Machine-learning estimates for known or invented materials:

ML-r2SCAN+rVV10 with HSE06 band edges run on monolayer PtS2/Ni(111) interface (remark: this method failed a lab check) finished: electron barrier = 1.24 eV
ML-r2SCAN+rVV10 with HSE06 band edges run on monolayer GaSe/Td-MoTe2 interface (remark: this method failed a lab check) finished: electron barrier = 1.35 eV
ML-r2SCAN+rVV10 with HSE06 band edges run on monolayer HfS2/Mn(10-10) interface (remark: this method failed a lab check) finished: electron barrier = 0.49 eV
ML-r2SCAN+rVV10 with HSE06 band edges run on monolayer InSe/NbN(100) interface (remark: this method failed a lab check) finished: electron barrier = 0.27 eV
ML-r2SCAN+rVV10 with HSE06 band edges run on monolayer WSe2/PtTe interface (remark: this method failed a lab check) finished: electron barrier = 1.25 eV
ML-r2SCAN+rVV10 with HSE06 band edges run on monolayer SnSe/Pd(110) interface (remark: this method failed a lab check) finished: electron barrier = 0.75 eV
ML-r2SCAN+rVV10 with HSE06 band edges run on monolayer ZrSe2 on Mg(0001) (remark: this method failed a lab check) finished: electron barrier = 0.23 eV
ML-r2SCAN+rVV10 with HSE06 band edges run on monolayer ZrS2/In(101) interface (remark: this method failed a lab check) finished: electron barrier = 0.28 eV
ML-r2SCAN+rVV10 with HSE06 band edges run on monolayer ZrS3 on IrO2(110) (remark: this method failed a lab check) finished: electron barrier = 0.75 eV
ML-r2SCAN+rVV10 with HSE06 band edges run on monolayer Bi2Te3/Rh(110) interface (remark: this method failed a lab check) finished: electron barrier = -0.48 eV
ML-r2SCAN+rVV10 with HSE06 band edges run on monolayer PdS2/Os(0001) interface (remark: this method failed a lab check) finished: electron barrier = 0.80 eV
ML-r2SCAN+rVV10 with HSE06 band edges run on monolayer α-In2Se3 (tetrahedral In down)/TiN(100) interface (remark: this method failed a lab check) finished: electron barrier = -0.11 eV
ML-r2SCAN+rVV10 with HSE06 band edges run on monolayer ZrS2 on Sn(100) (remark: this method failed a lab check) finished: electron barrier = 0.32 eV
ML-r2SCAN+rVV10 with HSE06 band edges run on monolayer antimonene/Co(10-10) interface (remark: this method failed a lab check) finished: electron barrier = 0.90 eV
ML-r2SCAN+rVV10 with HSE06 band edges run on monolayer phosphorene/Fe(110) interface (remark: this method failed a lab check) finished: electron barrier = 0.60 eV
ML-r2SCAN+rVV10 with HSE06 band edges run on monolayer SnSe2/Cu(110) interface (remark: this method failed a lab check) finished: electron barrier = 0.22 eV
ML-r2SCAN+rVV10 with HSE06 band edges run on monolayer ZrSe3/Ni(100) interface (remark: this method failed a lab check) finished: electron barrier = 0.17 eV
ML-r2SCAN+rVV10 with HSE06 band edges run on monolayer Sb2Te3/Ti(10-10) interface (remark: this method failed a lab check) finished: electron barrier = -0.06 eV
ML-r2SCAN+rVV10 with HSE06 band edges run on monolayer α-In2Se3 (octahedral In down)/Ag(110) interface (remark: this method failed a lab check) finished: electron barrier = -0.57 eV
ML-r2SCAN+rVV10 with HSE06 band edges run on monolayer MoS2 on TaN(100) (remark: this method failed a lab check) finished: electron barrier = 0.38 eV
ML-r2SCAN+rVV10 with HSE06 band edges run on monolayer BiOCl/Mg(10-10) interface (remark: this method failed a lab check) finished: electron barrier = -0.52 eV
ML-r2SCAN+rVV10 with HSE06 band edges run on monolayer WSe2 on TiN(100) (remark: this method failed a lab check) finished: electron barrier = 0.20 eV
ML-r2SCAN+rVV10 with HSE06 band edges run on monolayer InSe/IrTe2 interface (remark: this method failed a lab check) finished: electron barrier = 0.84 eV
ML-r2SCAN+rVV10 with HSE06 band edges run on monolayer MoSSe (S side down) on TiSe2 (remark: this method failed a lab check) finished: electron barrier = 1.03 eV
ML-r2SCAN+rVV10 with HSE06 band edges run on monolayer PdSe2/W(110) interface (remark: this method failed a lab check) finished: electron barrier = 1.14 eV
ML-r2SCAN+rVV10 with HSE06 band edges run on monolayer BiOI/Pt(100) interface (remark: this method failed a lab check) finished: electron barrier = -0.25 eV
ML-r2SCAN+rVV10 with HSE06 band edges run on monolayer ZrSe3/Ta2Se interface (remark: this method failed a lab check) finished: electron barrier = 0.44 eV
ML-r2SCAN+rVV10 with HSE06 band edges run on monolayer SnS/Mo(111) interface (remark: this method failed a lab check) finished: electron barrier = 0.75 eV
ML-r2SCAN+rVV10 with HSE06 band edges run on monolayer antimonene/Ru(11-20) interface (remark: this method failed a lab check) finished: electron barrier = 1.01 eV
ML-r2SCAN+rVV10 with HSE06 band edges run on monolayer PtSe2/NbSe2 interface (remark: this method failed a lab check) finished: electron barrier = 1.34 eV
ML-r2SCAN+rVV10 with HSE06 band edges run on monolayer GaSe/PdTe2 interface (remark: this method failed a lab check) finished: electron barrier = 1.32 eV
ML-r2SCAN+rVV10 with HSE06 band edges run on monolayer WSi2N4/As(01-12) interface (remark: this method failed a lab check) finished: electron barrier = 1.42 eV